A fitted model's guesses for materials that may not exist (not simulated directly):

Task: estimate the ML model of a dielectric-dependent hybrid+SOC result for the La0.5Bi0.5InO3/Sr0.5Ca0.5HfO3 heterojunction, (001) orientation, at the in-plane lattice constant of La0.5Bi0.5InO3 (remark: this method failed a lab check).
Answer: hole barrier from the first layer into the second 1.0 eV

Task: estimate the ML model of a dielectric-dependent hybrid+SOC result for the strontium germanate/lead titanate heterojunction, (001) orientation, at the in-plane lattice constant of SrTiO3 (remark: this method failed a lab check).
Answer: hole barrier from the first layer into the second -1.1 eV

Task: estimate the ML model of a dielectric-dependent hybrid+SOC result for the Ba0.5Sr0.5ZrO3/K0.5Ag0.5Nb0.5Sb0.5O3 heterojunction, (001) orientation, at the in-plane lattice constant of SrTiO3 (remark: this method failed a lab check).
Answer: hole barrier from the first layer into the second -0.3 eV

Q: What does an ML model of a dielectric-dependent hybrid+SOC give for the LaGa0.75Sc0.25O3/strontium stannate heterojunction, (001) orientation, at the in-plane lattice constant of BaZr0.5Ti0.5O3 (remark: this method failed a lab check)?
A: The hole barrier from the first layer into the second is 0.7 eV.

Q: What does an ML model of a dielectric-dependent hybrid+SOC give for the Ba0.5Pb0.5Hf0.75Ge0.25O3/silver antimonate heterojunction, (001) orientation, at the in-plane lattice constant of SrTiO3 (remark: this method failed a lab check)?
A: The hole barrier from the first layer into the second is 0.0 eV.

Task: estimate the ML model of a dielectric-dependent hybrid+SOC result for the β-AlIn0.25Ga0.75O3/β-Al1.5In0.25Ga0.25O3 heterojunction, (001) orientation, at the in-plane lattice constant of β-Al0.75Ga1.25O3 (remark: this method failed a lab check).
Answer: hole barrier from the first layer into the second 0.2 eV

Task: estimate the ML model of a dielectric-dependent hybrid+SOC result for the β-AlIn0.25Ga0.75O3/β-AlGaO3 heterojunction, (010) orientation, at the in-plane lattice constant of β-Ga2O3 (remark: this method failed a lab check).
Answer: hole barrier from the first layer into the second -0.1 eV

Task: estimate the ML model of a dielectric-dependent hybrid+SOC result for β-Al1.25In0.5Ga0.25O3/β-Al0.5Ga1.5O3 on β-Al0.25Ga1.75O3(−201) (remark: this method failed a lab check).
Answer: hole barrier from the first layer into the second 0.2 eV

Task: estimate the ML model of a dielectric-dependent hybrid+SOC result for β-Al0.75Ga1.25O3/β-AlIn0.5Ga0.5O3 on β-Ga2O3(−201) (remark: this method failed a lab check).
Answer: hole barrier from the first layer into the second -0.3 eV

Q: What does an ML model of a dielectric-dependent hybrid+SOC give for BaSn0.25Ti0.75O3/PbSnO3 on Sr0.5Pb0.5HfO3(001) (remark: this method failed a lab check)?
A: The hole barrier from the first layer into the second is -0.4 eV.

Task: estimate the ML model of a dielectric-dependent hybrid+SOC result for β-Al0.25Ga1.75O3/β-Al1.25In0.25Ga0.5O3 on β-Al0.75In0.25GaO3(010) (remark: this method failed a lab check).
Answer: hole barrier from the first layer into the second 0.2 eV

Task: estimate the ML model of a dielectric-dependent hybrid+SOC result for the β-Al1.5In0.5O3/β-Al0.5In0.25Ga1.25O3 heterojunction, (010) orientation, at the in-plane lattice constant of β-Al0.25Ga1.75O3 (remark: this method failed a lab check).
Answer: hole barrier from the first layer into the second -0.3 eV

Q: What does an ML model of a dielectric-dependent hybrid+SOC give for the Ca0.5Pb0.5Zr0.25Hf0.75O3/strontium zirconate heterojunction, (001) orientation, at the in-plane lattice constant of La0.5Bi0.5Sc0.5Lu0.5O3 (remark: this method failed a lab check)?
A: The hole barrier from the first layer into the second is 1.5 eV.

Q: What does an ML model of a dielectric-dependent hybrid+SOC give for the sodium antimonate/CaZr0.5Ti0.5O3 heterojunction, (001) orientation, at the in-plane lattice constant of K0.5Ag0.5Ta0.75Sb0.25O3 (remark: this method failed a lab check)?
A: The hole barrier from the first layer into the second is -0.5 eV.

Task: estimate the ML model of a dielectric-dependent hybrid+SOC result for the Ba0.5Pb0.5Sn0.5Ti0.5O3/SrZr0.75Hf0.25O3 heterojunction, (001) orientation, at the in-plane lattice constant of KTaO3 (remark: this method failed a lab check).
Answer: hole barrier from the first layer into the second 0.9 eV

Q: What does an ML model of a dielectric-dependent hybrid+SOC give for β-Al1.5Ga0.5O3/β-AlIn0.25Ga0.75O3 on β-Al0.5Ga1.5O3(010) (remark: this method failed a lab check)?
A: The hole barrier from the first layer into the second is -0.1 eV.

Q: What does an ML model of a dielectric-dependent hybrid+SOC give for the barium titanate/Sr0.5Ca0.5ZrO3 heterojunction, (001) orientation, at the in-plane lattice constant of LaYO3 (remark: this method failed a lab check)?
A: The hole barrier from the first layer into the second is 0.9 eV.

Q: What does an ML model of a dielectric-dependent hybrid+SOC give for the strontium stannate/BaSn0.5Ti0.5O3 heterojunction, (001) orientation, at the in-plane lattice constant of SrTiO3 (remark: this method failed a lab check)?
A: The hole barrier from the first layer into the second is -0.4 eV.

Task: estimate the ML model of a dielectric-dependent hybrid+SOC result for the LaAl0.25In0.75O3/silver antimonate heterojunction, (001) orientation, at the in-plane lattice constant of LaGaO3 (remark: this method failed a lab check).
Answer: hole barrier from the first layer into the second -0.5 eV

Q: What does an ML model of a dielectric-dependent hybrid+SOC give for the SrSn0.5Ge0.5O3/potassium niobate heterojunction, (001) orientation, at the in-plane lattice constant of Ba0.5Ca0.5HfO3 (remark: this method failed a lab check)?
A: The hole barrier from the first layer into the second is -0.3 eV.

Task: estimate the ML model of a dielectric-dependent hybrid+SOC result for the β-In0.25Ga1.75O3/β-In0.5Ga1.5O3 heterojunction, (010) orientation, at the in-plane lattice constant of β-Al0.5In0.25Ga1.25O3 (remark: this method failed a lab check).
Answer: hole barrier from the first layer into the second -0.1 eV

Q: What does an ML model of a dielectric-dependent hybrid+SOC give for NaSbO3/Ba0.5Sr0.5TiO3 on KNbO3(001) (remark: this method failed a lab check)?
A: The hole barrier from the first layer into the second is -0.9 eV.

Q: What does an ML model of a dielectric-dependent hybrid+SOC give for the yttrium indium oxide/strontium germanate heterojunction, (001) orientation, at the in-plane lattice constant of SmScO3 (remark: this method failed a lab check)?
A: The hole barrier from the first layer into the second is 0.0 eV.

Q: What does an ML model of a dielectric-dependent hybrid+SOC give for the lead metastannate/lanthanum scandate heterojunction, (001) orientation, at the in-plane lattice constant of CaTi0.75Ge0.25O3 (remark: this method failed a lab check)?
A: The hole barrier from the first layer into the second is 0.5 eV.

Q: What does an ML model of a dielectric-dependent hybrid+SOC give for the potassium niobate/K0.5Ag0.5TaO3 heterojunction, (001) orientation, at the in-plane lattice constant of SrHfO3 (remark: this method failed a lab check)?
A: The hole barrier from the first layer into the second is 0.1 eV.

Task: estimate the ML model of a dielectric-dependent hybrid+SOC result for the lead metastannate/Sr0.5Pb0.5SnO3 heterojunction, (001) orientation, at the in-plane lattice constant of KTaO3 (remark: this method failed a lab check).
Answer: hole barrier from the first layer into the second 0.0 eV

Task: estimate the ML model of a dielectric-dependent hybrid+SOC result for Ca0.5Pb0.5TiO3/SrTiO3 on SrTiO3(001) (remark: this method failed a lab check).
Answer: hole barrier from the first layer into the second 1.1 eV

Q: What does an ML model of a dielectric-dependent hybrid+SOC give for SrZr0.25Sn0.75O3/KNbO3 on KNbO3(001) (remark: this method failed a lab check)?
A: The hole barrier from the first layer into the second is -0.6 eV.

Q: What does an ML model of a dielectric-dependent hybrid+SOC give for the β-AlIn0.25Ga0.75O3/β-Ga2O3 heterojunction, (001) orientation, at the in-plane lattice constant of β-Al1.25Ga0.75O3 (remark: this method failed a lab check)?
A: The hole barrier from the first layer into the second is -0.1 eV.

Task: estimate the ML model of a dielectric-dependent hybrid+SOC result for the calcium stannate/La0.5Y0.5ScO3 heterojunction, (001) orientation, at the in-plane lattice constant of KNb0.5Sb0.5O3 (remark: this method failed a lab check).
Answer: hole barrier from the first layer into the second -0.9 eV

Task: estimate the ML model of a dielectric-dependent hybrid+SOC result for NaTa0.5Sb0.5O3/PbZr0.25Ge0.75O3 on SrTiO3(001) (remark: this method failed a lab check).
Answer: hole barrier from the first layer into the second -1.5 eV

Task: estimate the ML model of a dielectric-dependent hybrid+SOC result for the β-Al0.75Ga1.25O3/β-Al1.5Ga0.5O3 heterojunction, (010) orientation, at the in-plane lattice constant of β-In0.25Ga1.75O3 (remark: this method failed a lab check).
Answer: hole barrier from the first layer into the second 0.2 eV